Machine-learning estimates, not calculations

- Nb3Sn(110)/Ti5Si3(10-10) stack: ML-estimated r²SCAN+rVV10 work of separation (WoS) 4.57 J/m2
- Pb(100)/hexagonal C(0001) stack: ML-estimated r²SCAN+rVV10 work of separation (WoS) 0.37 J/m2
- Mo2N(001)/W2B(211) stack: ML-estimated r²SCAN+rVV10 work of separation (WoS) 4.15 J/m2
- TaSi2(0001)/LaZn(110) stack: ML-estimated r²SCAN+rVV10 work of separation (WoS) 2.82 J/m2